Q: What does ML-r²SCAN+U give for CaCrGe2O6 in P21/c?
A: The mh* is 14.3 mₑ.

Q: What does ML-r²SCAN+rVV10 give for the single-layer WSSe (Se side down)/V(100) interface?
A: The Wad (unrelaxed) is 1.71 J m-2.

Q: What does ML-r²SCAN+U+rVV10 give for trigonal RbCaNpBr6 in P-31c?
A: The electron effective mass is 37 mₑ.

Q: What does ML-r2SCAN give for Al and In on each other's sites in monoclinic In13Al14 in C2/m (charge: 0)?
A: The ΔE for site exchange of a nearby atom pair is -0.04 eV.

Task: estimate the ML-r²SCAN+rVV10 result for Nb6As3Se11 in R3m.
Answer: ΔEf -0.82 eV/atom

Q: What does ML-r2SCAN give for Bi2MgSiO6 in P21/c (at 300 K)?
A: The lattice contribution to thermal conductivity in the isotopically pure limit is 2.42 W/mK.

Task: estimate the ML-r2SCAN result for monoclinic Li2CaFe2Ti5As10 in Cm.
Answer: ΔEf -0.78 eV/atom

Q: What does ML-r2SCAN give for cubic Zn4Se3S in P-43m?
A: The αV/3 at room temperature is 7.9 ×10⁻⁶ K⁻¹.

Q: What does ML-r²SCAN+rVV10 give for Cu2In2Te3S in C2 (at 300 K)?
A: The lattice contribution to thermal conductivity in the isotopically pure limit is 5.8 W/mK.

Q: What does an ML model of a learned potential give for amorphous Se61Al24Sc15 oxynitride with 39% N?
A: The density (d) is 3.87 g cm⁻³.

Q: What does ML-HSE06 give for Ce2Sc3Ta2MoN10 in P21/c?
A: The estimated VBM–CBM gap is 0.27 eV.

Task: estimate the ML-r2SCAN result for monoclinic Ba2Sr4Mg3Cu12Sn9 in Pm.
Answer: ΔEf -0.36 eV/atom

Task: estimate the ML-r2SCAN result for the (101) surface of Th4OTe3 in I4/mmm.
Answer: surface energy γ 0.72 J m-2

Task: estimate the ML-r2SCAN result for hexagonal lanthanum(III) hydroxide in P63/m.
Answer: electron effective mass 0.65 mₑ

Q: What does ML-r²SCAN+rVV10 give for CuPd(110) on W2B(101) (CuAl2 structure) (remark: this method failed a lab check)?
A: The W_sep is 4.38 J m-2.

Q: What does ML-BEEF-vdW, on RPBE's structures give for hexagonal Hf4InSiC2 (30-31) in P-6m2?
A: The E_ads(F) from BEEF-vdW is -2.61 eV.

Task: estimate the ML-r²SCAN+rVV10 result for a Bi(0001)/MgTiO3(0001) (ilmenite type) stack (remark: this method failed a lab check).
Answer: W_sep 0.39 J m-2

Q: What does ML-r²SCAN with HSE06's shift give for amorphous antimony-selenium (19 at.% Sb and 81 at.% Se) (remark: a learned potential made the glass; this method failed a lab check)?
A: The estimated Tauc gap is 1.24 eV.

Q: What does ML-r²SCAN+rVV10 give for the single-layer α-In2Se3 (octahedral In down)/Ir(110) interface?
A: The Wad (unrelaxed) is 2.52 J m-2.

Task: estimate the ML-r²SCAN+rVV10 result for tetragonal Rb2OsO2Cl4 in I4/mmm.
Answer: ΔEf -1.57 eV/atom

Task: estimate the ML-HSE06 result for Zn8In3Ga5O20 in Cm.
Answer: estimated VBM–CBM gap 2.78 eV

Q: What does ML-r²SCAN+rVV10 with HSE06 band edges give for SiO2(001) [P41212] deposited on CuAlSe2(101)?
A: The VBM of SiO2 relative to CuAlSe2 is -3.66 eV.

Task: estimate the ML-r2SCAN result for cubic Ti2IrGa in F-43m.
Answer: ΔEf -0.68 eV/atom

Q: What does ML-r²SCAN+rVV10 give for amorphous Ga-Ge-O (cation ratio Ga:Ge = 71:29) (remark: a learned potential made the glass)?
A: The Young's modulus E is 99 GPa.